# Machine-learning estimates for real and hypothetical materials (not calculations)

[ML-r2SCAN] intermetallic YRh16Ni7 (11-1) (space group Cm, no. 8): surface energy per unit area = 2.29 J/m^2
[ML-r2SCAN+rVV10 with HSE06 band edges] scandium bismuth telluride (ScBi3Te6) (space group P21/m, no. 11), point defect Bi_Te, at the allowed chemical potentials that minimize its formation energy (remark: further charges may be stable): formation energy ΔE_f with the Fermi level at the center of the bandgap = 0.31 eV